# Neural-network predictions for real and hypothetical materials (not calculations)

| compound | functional | remark | work of separation [J/m²] |
|---|---|---|---|
| thallium(0001)/yttrium fluoride (001) stack | ML-r²SCAN+rVV10 | this method failed a lab check | 0.41 |